# Machine-learning estimates for materials that may not exist (not first-principles results)

ML-r2SCAN run on tetragonal SnCa2S4 in I-42m, #121 finished: electronic permittivity by r2SCAN = 4.3
ML-r²SCAN+U run on CsV2P5O16 in Amm2 finished: mean electron effective mass = 21 m_e
ML-r2SCAN run on orthorhombic W2Si3O12 in Pbcn, #60, (310) slab finished: surface energy = 1.1 J/m2
ML-r2SCAN run on face-centered cubic aluminum, dilute Au dopant finished: heat of solution from its element = -0.5 eV
ML-r²SCAN+rVV10 run on (ZnO)0.639(Ga2O3)0.15(Al2O3)0.136(In2O3)0.075 glass (remark: a learned potential made the glass) finished: formation energy = -2.0 eV/atom
ML-r²SCAN+rVV10 run on rhombohedral Sn2AgNaBr6 in R3, #146 finished: hole mass = 1.2 m_e
ML-r²SCAN+rVV10 run on orthorhombic ZrScP2 in Pmma, #51 finished: bulk modulus = 123 GPa
ML-r2SCAN run on Sr2Ru6P5 in I4/mmm finished: phonon-limited resistivity at 300 K = 25 μΩ cm
ML-r2SCAN run on hexagonal Pt4Ru4Co3In6Mg8 in P-62m, #189 finished: formation energy = -0.3 eV/atom
ML-r2SCAN run on Hf6SiGa2 in P-62m, Ga and Si on each other's sites, charge: 0 finished: energy to exchange two nearby atoms = 0.5 eV
ML-r²SCAN+rVV10 run on Bi(0001)/MgO(110) (remark: this method failed a lab check) finished: work of separation = 0.5 J/m²
ML-r²SCAN with HSE06's shift run on (SiO2)0.734(Al2O3)0.13(TiO2)0.079(BaO)0.056 glass (remark: a learned potential made the glass; this method failed a lab check) finished: estimated Tauc gap = 4.7 eV
ML-r2SCAN run on Ta4Nb3Pd in P4/mmm finished: shear modulus = 54 GPa
ML-r²SCAN+rVV10 run on Mg8Hg2PbS11 in P1 finished: mean lattice thermal conductivity with one isotope of each element at 300 K by the Boltzmann equation in r2SCAN = 1.7 W/(m K)
ML-r2SCAN run on YbZrSe3 in Pm-3m finished: plasma frequency = 1.2 eV
ML-r²SCAN+rVV10 with HSE06 band edges run on cubic KH(100) deposited on hexagonal In2Se3(10-10) finished: valence offset (film less substrate) = -0.2 eV
ML-HSE06 run on Sr4NiHfTi2O12 in Cm finished: estimated band gap = 2.0 eV
ML-r2SCAN run on tetragonal SbPO5 in P4_12_12, #92 finished: shear modulus = 67 GPa
ML-r²SCAN+rVV10 run on film of cubic Cu(100) on cubic CsPbCl3(100) (remark: this method failed a lab check) finished: work of separation = 0.7 J/m²
ML-r²SCAN+rVV10 run on Ce(001)/LaAlO3(10−14) (remark: this method failed a lab check) finished: work of separation = 1.7 J/m²
ML-r2SCAN run on tetragonal PdRh2Y4 in I-42d, #122 finished: plasma frequency = 2.0 eV
ML-r2SCAN run on Ti2TaSi2 in P4/mbm finished: plasma frequency = 3.6 eV
an ML model of a dielectric-dependent hybrid + spin-orbit coupling run on BaTiO3/La0.5Bi0.5LuO3 heterojunction, strained to BiGa0.75In0.25O3 (001) (remark: this method failed a lab check) finished: electron barrier from the first layer into the second = 1.6 eV
ML-r2SCAN run on LiCa4B3N6 in Im-3m finished: bulk modulus = 95 GPa
ML-r2SCAN run on (La2O3)0.85(Bi2O3)0.15 glass (remark: a learned potential made the glass) finished: static dielectric constant = 26
ML-r²SCAN+rVV10 run on monolayer phosphorene on Ni(100) finished: unrelaxed work of separation = 4.2 J/m²
ML-r²SCAN+rVV10 run on amorphous Ge41Ga34Sn25 oxide (remark: a learned potential made the glass) finished: Young's modulus = 93 GPa
ML-r2SCAN run on Si0.93La0.07O1.554N0.274 glass (remark: a learned potential made the glass) finished: static dielectric constant = 5.7
ML-r2SCAN run on hexagonal Ti6Ge in P6_3/m, #176 finished: plasma frequency = 1.9 eV
ML-r2SCAN run on orthorhombic tribarium tungstate in Cmc2_1, #36, at 300 K finished: isotopically pure lattice thermal conductivity = 1.3 W/(m K)
ML-r²SCAN+rVV10 run on Sn13Te70Se17 glass (at.%) (remark: a learned potential made the glass) finished: formation energy = 0.0 eV/atom
ML-r²SCAN+rVV10 run on film of hexagonal Dy(0001) on cubic AlSb(110) (remark: this method failed a lab check) finished: work of separation = 2.0 J/m²